Estimates, from a fitted model

Columns: ML-estimated energy gap [electronvolts]; ML-estimated high-frequency relative permittivity
Ge0.5Si0.5Ni4S6: 1.00 9.2
Fe2Pb3S5Cl2: 1.02 7.9
Zn4.6GaSn0.4O7: 3.06 3.63
Rb5Sb9 (Fdd2): 0.66 9.5
Cs6Ho21S34O: 2.39 5.1
BaAg2O2: 2.85 5.1
Rb0.72Na0.28MgAs: 1.27 6.3
Co2TbO5 (Pbam): 0.93 6.3
Au2Ba5O8: 2.36 4.57
Cd0.99Zn0.01Te (F-43m): 1.51 7.2
Rb2AgBi(IBr2)2: 2.14 4.88
Cs4.5Tl0.5InP4Se12: 2.17 4.83
TePb2S (Fm-3m): 0.32 23.0
Mg0.2Mn0.8SiN2: 3.75 4.84
Bi2ZnSm2Se6O (P-421m): 0.98 10.3
Ga4MgAs4S (R3m): 1.69 9.1
Cd0.31Hg0.69Se: 0.52 9.5
Na3WBr0.75Cl0.25O4: 4.83 2.63
Sc2Ni2O5: 3.21 4.39
Ni0.1Ca0.9O: 4.39 3.54
Sn3PBrO5: 3.22 4.35
BiSbS2O (P4/nmm): 1.09 15.4
K2VSe3 (Pnn2): 1.17 4.88
Y5Er3O12: 5.39 3.53